compound  space group  system  theory  remark  result
Cl2O3Rb8  C2/m, monoclinic  -  ML-HSE06  -  predicted band gap 1.91 eV
hexagonal yttrium indate  P63cm, hexagonal  Mg atom occupying an In lattice site (Mg_In), Δμ at the growth limit of lowest defect ΔH_f  ML-r²SCAN with HSE06 band edges  further charges may be stable  formation energy with Fermi level in mid gap 0.78 eV